Estimated by a model fitted to DFT

| formula | symmetry | case | method | remark | result |
|---|---|---|---|---|---|
| wurtzite GaN | - | complex of substitutional As on the N sublattice and an extra, interstitial Ni atom | estimated HSE06 | - | binding energy when E_F lies at the conduction band's bottom 0.29 eV |
| α-Al2O3 | - | single O interstitial and a single Al vacancy on neighbouring sites | surrogate HSE06 | - | association energy for v_Al(-2) + O_i(0) → v_Al–O_i(-2) 1.87 eV |
| monoclinic HfO2 | - | complex of a Cd atom occupying a Hf site and a H interstitial | ML-predicted HSE06 | shallow levels aren't counted | transition level above valence band (0/-1) 0.89 eV |
| zinc-blende GaAs | F-43m | La on Ga's site next to Se on As's site | ML-HSE06 | - | complex binding energy for total charge +1 0.22 eV |
| monoclinic ZrO2 | - | tin atom occupying a zirconium site next to an oxygen interstitial | ML-HSE06 | shallow levels aren't counted | ε(+1/0) above the valence band maximum 1.06 eV |
| zinc-blende GaP | - | single Se atom replacing P and the Ta_Ga substitutional defect on neighbouring sites | ML-predicted HSE06 | - | binding energy of the +3 complex -0.97 eV |
| tetragonal SrTiO3 | - | Fe_Sr-La_Ti pair | ML-HSE06 | shallow levels aren't counted | 0/-1 level, VBM-referenced 1.59 eV |
| quartz (SiO2) | P3221 | complex of Be at a Si site and an extra, interstitial H atom | surrogate HSE06 | - | energy released by the reaction Be_Si(0) + H_i(+1) → Be_Si–H_i(+1) 1.31 eV |
| 4H-SiC | - | As on C's site next to Cl on C's site | surrogate HSE06 | shallow levels aren't counted | thermodynamic charge transition level (+2/+1) from the valence band 2.3 eV |
| TiO2 | I41/amd | +1 state of interstitial Ru, anatase | estimated HSE06 | - | diffusion barrier 1.42 eV |
| C | Fd-3m | single Na interstitial directly beside S occupying one C site | ML-estimated HSE06 | - | charge-conserving binding energy for S_C(-1) + Na_i(+1) → S_C–Na_i(0) 2.54 eV |
| wurtzite AlN | P63mc | nearest-neighbour configuration of an empty Al lattice site and the N interstitial | estimated HSE06 | - | binding energy of the 0 complex 4.18 eV |
| zinc-blende ZnS | F-43m | complex of aluminum substituting for zinc and arsenic substituting for zinc | ML-estimated HSE06 | shallow levels aren't counted | +2/0 level below the conduction band minimum 1.64 eV |
| Hf0.5Zr0.5O2 in hafnia's polar orthorhombic form, with Hf and Zr in alternate (001) planes | - | Mg_Hf-H_i pair | surrogate HSE06 | shallow levels aren't counted | +2/+1 level, VBM-referenced 0.51 eV |
| bulk 2H-MoS2 | - | Cl substituting for S in the first coordination shell of Mn at a site normally held by Mo | ML-estimated HSE06 | shallow levels aren't counted | 0/-1 level, VBM-referenced 1.34 eV |
| Si2N2O | Cmc21 | Be on Si's site next to a vacancy of N | ML-HSE06 | - | binding energy (attraction positive) for Be_Si(+1) + v_N(+1) → Be_Si–v_N(+2) 3.19 eV |